Within ML-HSE06 + SOC, the GaSb/Al0.75In0.25Sb heterojunction, strained to In0.75Al0.25As (001) (remark: this method failed a lab check) is found to have a CBM of In0.25Al0.75Sb relative to GaSb of 0.09 eV.

Within ML-r2SCAN+rVV10, ordered ZnTe0.875Se0.125 (#54) (T/K = 300) is found to have a κ_L (isotopically pure) of 8.7 W m-1 K-1.

C6H9N3O5W (Cc) was studied in ML-r2SCAN+rVV10, where its effective mass of electrons equals 7.9 m0.

Mg31MnO32 (#221) was studied in ML-r2SCAN+U, where its predicted bandgap energy equals 3.77 eV.

a film of Al3Sc (111) on polar orthorhombic hafnia-type ZrO2 (100) was studied in ML-r2SCAN+rVV10 with HSE06 band edges, where its electron barrier height equals 1.16 eV.

Within ML-HSE06, Li2SnTeO6 (#34) is found to have an ion-clamped dielectric constant of 3.38.

Within ML-r2SCAN+rVV10, monolayer SnS supported on W (110) is found to have an energy per unit area to separate the interface into unrelaxed slabs of 3.77 J m⁻².

Within ML-r2SCAN, K2MgGe (#63) is found to have a predicted bandgap energy of 0.25 eV.

Within ML-r2SCAN and r2SCAN+rVV10, caesium tetraiodocadmate (Cs2CdI4) (#11) is found to have an ion-clamped dielectric constant of 3.29.

Tm on Ba's site in Ba2OTe (P4/nmm) was studied in ML-r2SCAN+rVV10 with HSE06 band edges (remark: further charges may be stable; 4f levels left out), where its E(0/+) - E_VBM equals 2.60 eV.

Within ML-r2SCAN+rVV10, a-Si-Na-Ba-O (cation ratio Si:Na:Ba = 59:26:15) (remark: a learned potential made the glass) is found to have a Young's modulus E of 51.8 GPa.

MnSn2F11 (#5) was studied in ML-r2SCAN+U+rVV10, where its effective mass of electrons equals 3.0 m0.